Properties predicted by machine learning:

According to ML-r2SCAN+rVV10 with HSE06 band edges, Pt3Sn(111) on ScN(001) (rock salt structure) has an electron injection barrier of 0.08 eV.

At the ML-HSE06+SOC level, the In0.5Al0.5As0.0625P0.9375–AlAs0.6875P0.3125 heterointerface on a (110) GaAs substrate (remark: this method failed a lab check) shows a CBO (second layer − the first layer) of -0.09 eV.

According to ML-BEEF-vdW, on RPBE's structures, a (01-15)-oriented Sc3Sn6Ir surface in R-3m has an energy of adsorption E_ad of chlorine at the BEEF-vdW level of -1.87 eV.

At the ML-DFT-PBEsol level, a (1 0 1)-oriented KZnSn6 surface in P4/mmm shows a vacuum work function of 3.63 eV.

At the ML-DFT (r2SCAN) level, BiCsO2 in R-3m shows a bulk modulus of 43.4 GPa.

At the ML-hybrid DFT (HSE06) level, TlScSe2 in R-3m shows a high-frequency dielectric constant ε_∞ of 8.3.

According to ML-r2SCAN+rVV10, KTcH2F8 in P-1 has a G of 10.1 GPa.

According to ML-DFT (r2SCAN), Ca6YCd3Ag2Sn2 in P21/m has a G of 22.1 GPa.

At the ML model of a dielectric-dependent hybrid+SOC level, the LaAlO3–SrZr0.25Hf0.75O3 heterointerface on a (001) LaAl0.5In0.5O3 substrate (remark: this method failed a lab check) shows a CBO (second layer − the first layer) of 0.42 eV.

At the ML-r2SCAN+U+rVV10 level, Pr2W2O9 in P21/c shows a low-frequency dielectric constant of 23.2.

At the ML-DFT (r2SCAN) level, 58TiO2·42MgO glass (remark: a learned potential made the glass) shows a static dielectric constant of 21.3.

According to ML-DFT (r2SCAN), 34.6Y2O3·34.6SiO2·15.8Ta2O5·15TiO2 glass (remark: a learned potential made the glass) has a predicted band gap E_g including band-tail states of 3.61 eV.

According to ML-DFT (r2SCAN), GdHfC2 in Pnma has a free-carrier plasma frequency of 2.92 eV.

According to ML-hybrid DFT (HSE06), K2LiAlP2 in Ibam has a predicted VBM–CBM gap of 2.60 eV.

According to ML-hybrid DFT (HSE06), Ba substituting for K in ordered Rb0.5K0.5MgAs in P21/m (remark: further charges may be stable) has a trap level E_t − E_v (+1/0) of 1.82 eV.

According to ML-r2SCAN+rVV10, Ga5NP4 in I-4 (temperature: 300) has an isotope-pure κ_ph at T = 300 K, averaged over directions (BTE, r2SCAN) of 41 W/mK.

According to ML-DD-RSH-CAM, W substituting for Ca in CaAl12O19 in P63mc (remark: further charges may be stable) has a trap level E_t − E_v (+1/0) of 5.45 eV.

According to ML-r2SCAN with hybrid band edges, amorphous B0.7Ca0.3O1.25N0.53 on monolayer MoS2 (remark: a learned potential made the glass; this method failed a lab check) has a conduction band offset (CBO, barrier for electrons) of 2.90 eV.

At the ML-r2SCAN with HSE06 band edges level, a Ru interstitial in Zr2WO4(PO4)2 in Pbcn (at the chemical potential limit most favorable to the defect) (remark: further charges may be stable) shows an E_form (E_F at midgap) of 3.52 eV.

According to ML-r2SCAN with HSE06 band edges, N substituting for Te in ZnTe in P63mc (remark: further charges may be stable) has an acceptor ionization energy (0/-1) of 0.08 eV.

According to ML-DFT (r2SCAN), 85.2SiO2·9.3La2O3·5.5SrO glass (remark: a learned potential made the glass) has a per-atom formation energy of -3.08 eV per atom.

At the ML-r2SCAN+rVV10 level, CaLi2Te2 in P-3m1 shows an electron band mass of 0.49 mₑ.

According to ML-DFT-PBEsol, InSbSiSe5 in P4/mmm has a bulk modulus of 32.3 GPa.

According to ML-r2SCAN+rVV10, LaRh2(111) (Fd-3m) on a NaLuS2(10-14) (R-3m) substrate (remark: this method failed a lab check) has a W_sep of 1.31 J/m^2.

At the ML-DFT (r2SCAN) level, Ga7CuAu59 in P-4m2 shows a bulk modulus of 142 GPa.

According to ML-DFT (r2SCAN), the (02-21) surface of Pa6UN12 in R-3 has a meta-GGA (r2SCAN) adsorption energy for *H of -1.05 eV.

According to ML-r2SCAN with HSE06 band edges, GaN(10-10) covered by ScAs (remark: this method failed a lab check) has an electron injection barrier of 1.00 eV.

At the ML-DFT (r2SCAN) level, a (1 0 1)-oriented Al4GeC4 surface in Pnnm shows a surface energy γ of 1.76 J/m^2.

According to ML-DFT (r2SCAN), a (0 0 1)-oriented B16As8P7N surface in I-4 has a surface energy γ of 1.84 J/m^2.

According to ML-DFT (r2SCAN), glassy Cu63Hf32Zr5 (remark: a learned potential made the glass) has an energy of formation ΔE_f of -0.08 eV per atom.

According to ML-r2SCAN+rVV10, amorphous Sn55In36Hf9 oxide (remark: a learned potential made the glass) has an energy of formation ΔE_f of -1.95 eV per atom.

According to ML-DFT (r2SCAN), a (0 1 0)-oriented Hf3Si5 surface in Fdd2 has a surface energy γ of 1.83 J/m^2.